Approximate values from a learned model for possibly hypothetical materials.

crystal; theory; remark; VBO (film relative to the substrate) [eV]
tetragonal AgAlS2(101) on TiO2(100) (P42/mnm); ML-r2SCAN+rVV10 with HSE06 band edges; -; 2.15
SiO2(101) (I-42d) on cubic Cu3TaSe4(110); ML-r2SCAN+rVV10 with HSE06 band edges; -; -3.73
F-43m ZnTe(110) on Pnma MgB4(100); ML-r2SCAN+rVV10 with HSE06 band edges; -; -1.35
tetragonal Bi2OS2(001) on tetragonal BaTiO3(110); ML-r2SCAN+rVV10 with HSE06 band edges; -; 1.98
tetragonal TmOI(001) on tetragonal AgTcO4(001); ML-r2SCAN+rVV10 with HSE06 band edges; 4f levels left out; 0.84
cubic SrF2(111) on zircon-type ZrSiO4(110); ML-r2SCAN+rVV10 with HSE06 band edges; -; -1.62
I-42d AgInSe2(101) on Fm-3m Cs2TeCl6(110); ML-r2SCAN+rVV10 with HSE06 band edges; -; 1.77
rhombohedral Ge4As2Te7(0001) on cubic PbTiO3(100); ML-r2SCAN+rVV10 with HSE06 band edges; -; 1.41
Fm-3m Na2S(111) on R-3 ZnGeO3(0001); ML-r2SCAN+rVV10 with HSE06 band edges; -; 1.31
Fm-3m HgF2(110) on I-42d AgInTe2(110); ML-r2SCAN+rVV10 with HSE06 band edges; -; -2.46
tetragonal Ba2SnO4(001) on tetragonal SnO2(110), fit 3; ML-r2SCAN+rVV10 with HSE06 band edges; -; 1.88
P42/mnm FeF2(110) on I41/amd TaBO4(110); ML-r2SCAN+rVV10 with HSE06 band edges; -; 2.47
Pnma Ca2Si(100) on Pnma BaCeO3(010); ML-r2SCAN+rVV10 with HSE06 band edges; -; 3.24
P-3m1 MgBr2(0001) on I4/mmm Rb2CaH4(001); ML-r2SCAN+rVV10 with HSE06 band edges; -; -3.10
tetragonal InGaSb2(100) [zincblende (110)] on cubic BaO(100); ML-r2SCAN+rVV10 with HSE06 band edges; -; 1.87
P63/mmc GaS(0001) on R-3m Ca2PI(0001); ML-r2SCAN+rVV10 with HSE06 band edges; -; -0.54
cubic ZnAl2O4(100) on monoclinic MgWO4(010); ML-r2SCAN+rVV10 with HSE06 band edges; -; 0.02
monoclinic ScAl3N4(010) [wurtzite (11-20)] on cubic Dy2O3(110); ML-r2SCAN+rVV10 with HSE06 band edges; 4f levels left out; 1.22
F-43m ScNiBi(110) on Pm-3m BaSnO3(110); ML-r2SCAN+rVV10 with HSE06 band edges; -; 3.37
cubic Na2S(110) on cubic InAs(111)A; ML-r2SCAN+rVV10 with HSE06 band edges; -; -1.99
cubic SrN2O6(100) on palmierite-type Ba3P2O8(0001); ML-r2SCAN+rVV10 with HSE06 band edges; -; -3.62
monoclinic HfS3(001) on cubic KMnF3(100); ML-r2SCAN+rVV10 with HSE06 band edges; -; -0.43
pyrite-type RuTe2(110) on cubic CuCl(100); ML-r2SCAN+rVV10 with HSE06 band edges; -; 0.03
α-B6O(0001) on hexagonal ZnO(10-10); ML-r2SCAN+rVV10 with HSE06 band edges; -; 0.60